{"compound": "CoMnTiCsO3F5", "space_group": "P-1", "method": "ML-r2SCAN+U", "hole mass [m_e]": 9.3}